A fitted model's guesses for real and hypothetical materials:

Calculations on Cs3SO4F (space group P-43m, cubic) with ML-r2SCAN+rVV10 shifted to the HSE06 gap yield an ideal PCE at 0.5 μm absorber thickness (direct transitions only) of 0.0 %. With ML-r2SCAN+U+rVV10 shifted to the HSE06 gap, we obtain for Cs2LiCrBr6 (space group P-3m1, trigonal) an ideal PCE at 0.5 μm absorber thickness (direct transitions only) of 1.8 %. With ML-r2SCAN+rVV10 shifted to the HSE06 gap, we obtain for C2H10GaN (space group P31m, trigonal) an ideal PCE at 0.5 μm absorber thickness (direct transitions only) of 0.1 %. With ML-r2SCAN+rVV10 shifted to the HSE06 gap, we obtain for H10Se15N2O5F2 (space group C2/c) an ideal PCE at 0.5 μm absorber thickness (direct transitions only) of 9.6 %.